ML-r2SCAN predicts that amorphous SiO2/HfO2 with an oxide layer of P, at 3.6×10¹⁴ cations/cm² (remark: a learned potential made the glass; this method failed a lab check; the HfO2 is largely crystalline) has a V_th shift of -0.478 V.
ML-r²SCAN+rVV10 gives the (0001) surface plane of LiCr2As2S4 (R-3m, no. 166) a vacuum work function of 6.00 eV.
ML-r²SCAN+rVV10 predicts that H23N7Ni70 glass (2.288 g/cc) (remark: a learned potential made the glass) has an E of 144 GPa.
ML-r2SCAN gives the (001) surface plane of KSr(NH2)3 (P21/c, no. 14) (from the bulk band edges) an ionisation energy of 4.02 eV.
ML-r2SCAN predicts that a film of pentatungsten trisilicide on Ga2AsSb (001) has an interface energy per unit area of 1.45 J m-2.
ML-HSE06 + SOC gives the InxGa1−xAs (x = 0.5)/In0.4375Al0.3125Ga0.25P interface grown on GaSb(110) (remark: this method failed a lab check) a valence band step from the second layer to the first layer of 0.33 eV.
ML-r2SCAN predicts that Zn3Fe2GeS8 (I4/mmm, no. 139) has a predicted E_gap of 0.32 eV.
an ML model of a learned potential predicts that Ti0.48Ta0.34Si0.18O2.17 glass has a specific mass of 4.82 g/cm³.